formula, symmetry, functional, remark, result
hexagonal Sr6RuBi2, P-62m, ML-r²SCAN+rVV10, -, formation enthalpy -0.5 eV/atom
glassy Ga0.57Ta0.43O1.93, -, ML-DFT (r2SCAN), a learned potential made the glass, formation energy -2.6 eV/atom